# Values estimated by a neural network for known or invented materials

Sr2NdBaO6 (P21/c)
functional: ML-r2SCAN meta-GGA
Debye temperature ΘD based on the mean phonon frequency ⟨ω⟩: 438 K

KGd2CuMo4O16 (C2/c)
functional: ML-r2SCAN meta-GGA
Debye temperature ΘD based on the mean phonon frequency ⟨ω⟩: 689 K

Ba2MgHf2O7 (P-421m)
functional: ML-r2SCAN meta-GGA
Debye temperature ΘD based on the mean phonon frequency ⟨ω⟩: 590 K

InBSe2 (R-3m)
functional: ML-r2SCAN meta-GGA
Debye temperature ΘD based on the mean phonon frequency ⟨ω⟩: 424 K

NiMn(SeO4)2 (Cm)
functional: ML-r2SCAN+U
Debye temperature ΘD based on the mean phonon frequency ⟨ω⟩: 740 K

Ca2MgO3 (Immm)
functional: ML-r2SCAN meta-GGA
Debye temperature ΘD based on the mean phonon frequency ⟨ω⟩: 600 K

Sc4HfZn4 (I4/m)
functional: ML-r2SCAN meta-GGA
Debye temperature ΘD based on the mean phonon frequency ⟨ω⟩: 288 K

Sr2MgSi2O7 (P-421m)
functional: ML-r2SCAN meta-GGA
Debye temperature ΘD based on the mean phonon frequency ⟨ω⟩: 827 K

CoP2O7 (Fdd2)
functional: ML-r2SCAN+U
Debye temperature ΘD based on the mean phonon frequency ⟨ω⟩: 966 K

KLi4U3O10 (Cm)
functional: ML-r2SCAN meta-GGA
Debye temperature ΘD based on the mean phonon frequency ⟨ω⟩: 604 K

YAgSeTe (Cmm2)
functional: ML-r2SCAN meta-GGA
Debye temperature ΘD based on the mean phonon frequency ⟨ω⟩: 204 K

Ga2Pd2O7 (Fd-3m)
functional: ML-r2SCAN meta-GGA
Debye temperature ΘD based on the mean phonon frequency ⟨ω⟩: 772 K

bismuth bromide (R-3)
functional: ML-r2SCAN+rVV10
Debye temperature ΘD based on the mean phonon frequency ⟨ω⟩: 169 K

Fe3SnBi3As2O16 (P2/c)
functional: ML-r2SCAN+U
Debye temperature ΘD based on the mean phonon frequency ⟨ω⟩: 672 K

KAsO3NH3 (P21/c)
functional: ML-r2SCAN meta-GGA
Debye temperature ΘD based on the mean phonon frequency ⟨ω⟩: 1625 K

Na2MnF4 (Pbam)
functional: ML-r2SCAN+U
Debye temperature ΘD based on the mean phonon frequency ⟨ω⟩: 444 K